Task: estimate the ML-r2SCAN result for the Mn-Fe-In compound Mn4Fe3In [P4mm, No. 99].
Answer: formation enthalpy 0.1 eV atom⁻¹

Task: estimate the ML-r2SCAN result for barium cadmium telluride (BaCd2Te3) [Pmn2_1, No. 31].
Answer: bulk modulus 30 GPa

Q: What does ML-HSE06 + SOC give for the MgSTe (Te content 56.25%)/InAlSb (In content 18.75%) heterojunction on a (001) GaSb substrate (remark: this method failed a lab check)?
A: The valence-band edge of the first layer above that of the second layer is -1.5 eV.

Task: estimate the ML-r2SCAN result for BaZr on a-HfO2 (remark: a learned potential made the glass; this method failed a lab check).
Answer: effective work function 3.3 eV

Q: What does ML-r2SCAN give for amorphous SiO2/HfO2 with a mixed-oxide dipole layer (75% Eu, 25% Ga) (remark: a learned potential made the glass; this method failed a lab check; the HfO2 is largely crystalline)?
A: The ΔVT is -0.33 V.

Task: estimate the ML-HSE06 result for CsSF5 [Pbcm, No. 57].
Answer: predicted bandgap 6.8 eV

Task: estimate the ML-r²SCAN and r²SCAN+rVV10 result for Zn2ScAlS5 [P3].
Answer: static relative permittivity 10

Task: estimate the ML-r²SCAN+rVV10 result for barium copper antimonide (BaCuSb2) [P4/nmm, No. 129].
Answer: modulus of rigidity 22 GPa